Properties predicted by machine learning for materials that may not exist.

We ran ML-DFT-r2SCAN on BaGaAlS4 (P4/nbm) and found that its hole effective mass is 1.32 m_0.

We ran ML-DFT-PBEsol on the (010) surface of Mo3GaC2 (Pmm2) and found that its E_surf is 2.03 J m-2.

When glassy Al₀.₆₃Ge₀.₂₇Ba₀.₁O₁.₅₉ is calculated with ML-r2SCAN with HSE06's shift (remark: a learned potential made the glass; this method failed a lab check), the predicted band gap energy by the Tauc method is 4.89 eV.

When Na₂Ga₃Bi (Cmmm) is calculated with ML-r2SCAN+rVV10, the predicted band gap is 0.00 eV.

When the Ni(111)–rock salt-structured NaCl(001) interface is calculated with ML-r2SCAN+rVV10 with HSE06 band edges, the electron Schottky barrier is 2.73 eV.

When Tl₂Cd₃Te₄(010) surface (C2/c) is calculated with ML-r2SCAN+rVV10, the E_surf is 0.33 J m-2.

When zinc at an interstitial site in ordered Hg₀.₅Cd₀.₅Te (P-4m2) is calculated with an ML model of the study of a defect (r2SCAN+rVV10, against HSE06's band edges) (remark: further charges may be stable), the defect formation energy (DFE) with E_F at the center of the band gap, under defect-favoring growth conditions is 0.93 eV.

We ran ML-r2SCAN+rVV10 on a neutral silicon vacancy in ordered ZnSn₀.₅Si₀.₅P₂ (P4/mmm) (silicon chemical potential at its upper limit) and found that its E_f is 1.79 eV.

We ran ML-DFT-HSE06 on the (100) surface of Ba2TbInSe5 (Cmc21) (from the bulk band edges) (remark: 4f levels left out) and found that its valence band maximum below the vacuum level is 5.25 eV.

We ran ML-r2SCAN with HSE06 band edges on Ge(100) with a Hf₂Ga overlayer (remark: this method failed a lab check) and found that its electron Schottky barrier is 0.47 eV.

When glassy Y₀.₄₈Si₀.₃₈La₀.₁₄O₁.₆₉ is calculated with ML-DFT-r2SCAN (remark: a learned potential made the glass), the DC dielectric constant is 13.8.

When SmAuAl(210) surface (Pnma) is calculated with ML-DFT-r2SCAN, the work function φ is 3.59 eV.

We ran ML-HSE06 with spin–orbit coupling on In₀.₅Al₀.₁₂₅Ga₀.₃₇₅As/GaSb₀.₉₃₇₅As₀.₀₆₂₅, (001) orientation, at the in-plane lattice constant of InAs (remark: this method failed a lab check) and found that its valence-band offset (In₀.₅Al₀.₁₂₅Ga₀.₃₇₅As minus GaAs₀.₀₆₂₅Sb₀.₉₃₇₅) is -0.47 eV.

We ran ML-DFT-r2SCAN on Cu2Ag3Zn4 (C2/m) and found that its intraband plasma frequency is 8.36 eV.

When Ta₂VSi₂N₇(100) surface (P-1) is calculated with ML-r2SCAN+rVV10, the valence band maximum below the vacuum level is 4.66 eV.

We ran ML-DFT-r2SCAN on K₂LiCuF₆ (Fm-3m) and found that its heat of formation is -2.61 eV/atom.